Surrogate-model predictions

Calculations on a film of HfTe3 (001) on CoCr2O4 (100) with surrogate r²SCAN+rVV10 (remark: this method failed a lab check: work of separation) yield a work of separation per unit area of 0.43 J/m².
With surrogate r²SCAN+rVV10, we obtain for a film of trigonal GeO2 (10-10) on MnF2 (101) a work of separation per unit area of 1.85 J/m².
Calculations on a film of V3Sn (100) on monoclinic BiVO4 (110) with surrogate r²SCAN+rVV10 (remark: this method failed a lab check: work of separation) yield a work of separation per unit area of 2.07 J/m².
With surrogate r²SCAN+rVV10, we obtain for a film of WB (001) on Hf (0001) a work of separation per unit area of 5.19 J/m².